Machine-learning estimates, not calculations

crystal & symmetry & system & method & remark & result \\
\hline
zinc-blende GaP & - & Cd on Ga's site next to W on Ga's site & ML-HSE06 & - & pair binding energy for a Fermi level at the conduction band's bottom -0.22 eV \\
hafnon (HfSiO4) & - & single H interstitial next to the Cl-on-O substitution & ML-estimated HSE06 & - & fixed-charge binding energy (q = -2) 0.04 eV \\
zinc-blende GaAs & - & complex of scandium in place of one gallium atom and yttrium replacing a gallium atom & ML-predicted HSE06 & - & complex binding energy, Sc_Ga(0) + Y_Ga(0) → Sc_Ga–Y_Ga(0) -0.01 eV \\
HfZrO4 & Pc & K on Zr's site next to Mg on Hf's site, an ordered alloy & ML-estimated HSE06 & - & binding energy associated with K_Zr(0) + Mg_Hf(-2) → K_Zr–Mg_Hf(-2) 1.18 eV \\
bulk hexagonal BN & - & Co interstitial carrying total charge +1 & ML-estimated r2SCAN & - & rate-limiting migration barrier 0.19 eV \\
α-quartz SiO2 & - & As_Si-Na_i complex & ML-estimated HSE06 & shallow levels aren't counted & 0/-2 level, VBM-referenced 7.19 eV \\
bulk 2H-MoS2 & - & vacancy of S next to interstitial Co & estimated HSE06 & - & binding energy (positive if they attract) (between neutral defects) 1.65 eV \\
wurtzite GaN & - & complex of lanthanum substituting for gallium and a N_i interstitial & ML-predicted HSE06 & - & binding energy (positive if they attract) (La_Ga(0) + N_i(+1) → La_Ga–N_i(+1)) -0.01 eV \\
β-Si3N4 & P63/m & Sn on Si's site next to Y on Si's site & ML-estimated HSE06 & shallow levels aren't counted & ε(+1/0) − E_V 0.28 eV \\
2H-WSe2 & - & I occupying one Se site paired with a single Sc atom replacing W at nearest-neighbour distance & ML-estimated HSE06 & - & complex binding energy, I_Se(+1) + Sc_W(-2) → I_Se–Sc_W(-1) 1.09 eV \\
zinc-blende InP & F-43m & oxygen in place of one phosphorus atom paired with antimony at an indium site & ML-HSE06 & - & binding energy (positive if they attract) (O_P(0) + Sb_In(+1) + e⁻ → O_P–Sb_In(0)) 1.29 eV \\
crystalline InGaZnO4, with Ga and Zn ordered in rows & - & S on O's site next to Si on Ga's site & ML-estimated HSE06 & shallow levels aren't counted & position of the +3/+1 level above the VBM 0.7 eV \\
tetragonal ZrO2 & P42/nmc & interstitial vanadium diffusion, tetragonal, +3 charge state & ML-estimated DFT-r2SCAN & - & migration barrier 2.07 eV \\
bromellite (BeO) & - & La replacing a Be atom next to P on the Be site & estimated HSE06 & - & fixed-charge binding energy for La_Be(+1) + P_Be(+3) → La_Be–P_Be(+4) -1.71 eV \\
4H-SiC & P63mc & interstitial F immediately neighbouring one Sb atom in place of a host C atom & ML-HSE06 & shallow levels aren't counted & thermodynamic charge transition level (+2/+1) from the valence band 0.52 eV \\
fluorite CaF2 & - & one Se atom in place of a host F atom next to a single Ca interstitial & surrogate HSE06 & shallow levels aren't counted & ε(+5/+4) above the valence band maximum 1.14 eV \\